# Surrogate-model predictions for known or invented materials (not simulated directly)

ML-r2SCAN+U run on Mo2CeCsO8 in P-3m1 finished: enthalpy of formation = -2.55 eV/atom